Output of a DFT surrogate for materials that may not exist (not calculations):

ML-r2SCAN predicts that Pr2OS2 (space group P2_1/c, No. 14) (remark: 4f levels left out) has a predicted direct-gap volume deformation potential a_V of 1.0 eV.